Machine-learning estimates, not calculations

ZnGaInO$_4$ (P2/m, monoclinic), zinc-hafnium pair (Zn$_\text{In}$–Hf$_\text{Zn}$), chemically ordered alloy by ML-estimated hybrid DFT (HSE06) (remark: shallow levels aren't counted) → E(2+/1+) - E$_{VBM}$ 0.05 eV